Predictions of a model fitted to DFT (not simulated directly).

Within ML-r2SCAN + spin-orbit coupling, Ba₂MgSeO₆ (space group Fm3̄m, #225) is found to have a valence-band spin-splitting constant of 0.0000 eV Å. Within ML-r2SCAN + spin-orbit coupling, Ba₂₄As₁₀N₅Cl₃ (space group P6̄m2, #187) is found to have a valence-band spin-splitting constant of 0.0694 eV Å. Within ML-r2SCAN + spin-orbit coupling, RbPaH₆C₅S₇ (space group P4̄m2, #115) is found to have a valence-band spin-splitting constant of 0.0778 eV Å. ordered Mg₀.₂₅Cd₀.₇₅F₂ (space group Pm3̄m, #221) was studied in ML-r2SCAN + spin-orbit coupling, where its valence-band spin-splitting constant equals 0.0000 eV Å. Within ML-r2SCAN + spin-orbit coupling, SrYF₅ (space group C2/c, #15) is found to have a valence-band spin-splitting constant of 0.0000 eV Å. Within ML-r2SCAN + spin-orbit coupling, NiSbO₂F (space group Cmcm, #63) is found to have a valence-band spin-splitting constant of 0.0000 eV Å. Within ML-r2SCAN + spin-orbit coupling, Mg2Cd4Sb6O15 (space group P21/c) is found to have a valence-band spin-splitting constant of 0.0000 eV Å. Rb₂RaP₂O₆ (space group R3̄m, #166) was studied in ML-r2SCAN + spin-orbit coupling, where its valence-band spin-splitting constant equals 0.0000 eV Å. ordered Mg₂Sn₀.₅Ge₀.₅ (space group R3̄m, #166) was studied in ML-r2SCAN + spin-orbit coupling, where its valence-band spin-splitting constant equals 0.0000 eV Å. VNBrCl₃ (space group P1̄, #2) was studied in ML-r2SCAN + spin-orbit coupling, where its valence-band spin-splitting constant equals 0.0000 eV Å. Within ML-r2SCAN + spin-orbit coupling, C₇H₄ON₂ (space group P2₁/m, #11) is found to have a valence-band spin-splitting constant of 0.0000 eV Å. Within ML-r2SCAN + spin-orbit coupling, RbHfZrHO₅ (space group P1̄, #2) is found to have a valence-band spin-splitting constant of 0.0000 eV Å.